The numbers that follow are not calculations or measurements: all are machine-learned estimates of what the specified method would give. Some random noise has been added.

Entry for the interface between TiN(001) and LiTaO₃(112̄0) containing 11.1 atoms/nm² of hydrogen (remark: this method failed a lab check: a work of adhesion's change between two substrates): estimated r2SCAN+rVV10 impurity-modified work of separation = 0.6 J/m^2.
Estimated r2SCAN+rVV10 | the Be(0001)/NiSi₂(110) junction incorporating 9.8 fluorine atoms per square nanometre (remark: this method has passed no lab check, and failed one on pairs that react) | relaxed work of separation (impurity left on the energetically preferred surface) | 1.0 J/m^2
The estimated r2SCAN functional places the relaxed adhesion energy (work per area to split the interface, minimized over which surface keeps the impurity) for the Pd(111)/MoB₂(101̄4) interface after the addition of an amount of oxygen equivalent to 0.75 ML (remark: not checked against measurements) at 1.06 J/m^2.
Estimated film-substrate work of separation (including relaxation, with the impurity remaining on the surface where it is more stable) for an overlayer of Sn(100) on Pd₂Si(112̄1) with nitrogen impurities at 2.8e14 cm⁻² at the buried interface (remark: not checked against measurements) (estimated r2SCAN): 1.61 J/m^2.
For the Sn(100)/tungsten carbide-structured TaN(101̄0) interface after the addition of 4.0 atoms of chromium per square nanometre (remark: not checked against measurements), the estimated r2SCAN relaxed work of separation is 0.9 J/m^2.
Estimated relaxed separation work for the Os(0001)/corundum-structured Al₂O₃(0001) boundary decorated with a sheet density of 2.6e14 boron atoms per cm² (remark: this method failed a lab check: a work of adhesion's change between two substrates) (estimated r2SCAN+rVV10): about 1.8 J/m^2.
This section concerns an interface holding aluminum at a coverage of 0.44 ML between Cu₃Au(111) and Al-ended Ti₂AlN(0001) (remark: not checked against measurements), whose relaxed work of adhesion in estimated r2SCAN is 1.9 J/m^2.
If estimated r2SCAN+rVV10 is used for SrF₂(111) coated with Au(111), with a sheet density of 3.0e14 boron atoms per cm² at the boundary (remark: this method failed a lab check: a work of adhesion's change between two substrates), the resulting work of separation after relaxation is about 0.60 J/m^2.
Estimated r2SCAN puts the relaxed separation energy per unit area for Pb(111) on Ti-ended Ti₂AlC(0001) with 1.2e15 oxygen atoms per square centimetre where the two meet (remark: not checked against measurements) at about 0.5 J/m^2.
The work of separation after relaxation for a layer of Zr(0001) on a substrate of Ti-ended TiB₂(0001) with 1.4e15 atoms/cm² of manganese sandwiched between them (remark: not checked against measurements), according to estimated r2SCAN, is 4.7 J/m^2.
The estimated r2SCAN+rVV10 relaxed separation energy per unit area for a film of Ag(111) on MoB₂(011̄2) with 3/4 ML of boron at the interface (remark: this method has passed no lab check, and failed one on pairs that react) is 1.8 J/m^2.
The relaxed separation work obtained with estimated r2SCAN for Ag(001) deposited over hydrogen at 14.0 atoms per nm² on HfC(001) (remark: not checked against measurements) is about 1.2 J/m^2.
With exchange and correlation described by estimated r2SCAN, the relaxed work of separation for the Cu(111)/corundum-structured Al₂O₃(112̄0) interface after the addition of 3.7e14 atoms/cm² of boron (remark: not checked against measurements) is 1.14 J/m^2.
When an overlayer of Pt(111) on O-ended PtCoO₂(0001) with 4.2 aluminum atoms per square nanometre at the buried interface (remark: not checked against measurements) is treated with estimated r2SCAN, the relaxed separation work is about 1.9 J/m^2.
The relaxed separation energy per unit area that estimated r2SCAN+rVV10 assigns to a layer of Au(111) on a substrate of Ti-ended TiB₂(0001) with 12.6 atoms of aluminum per square nanometre sandwiched between them (remark: this method has passed no lab check, and failed one on pairs that react) is 2.97 J/m^2.
If you need the film-substrate work of separation (including relaxation, with the impurity remaining on the surface where it is more stable) for a film of Ti(0001) on HfC(001) with chromium impurities at 7.5e14 cm⁻² at the interface (remark: this method has passed no lab check, and failed one on pairs that react), estimated r2SCAN+rVV10 gives 4.57 J/m^2.
[estimated r2SCAN+rVV10] The relaxed interfacial work of separation for the interface between In(101) and MoN(0001) containing 9.7 atoms/nm² of boron (remark: this method has passed no lab check, and failed one on pairs that react) is 0.64 J/m^2.
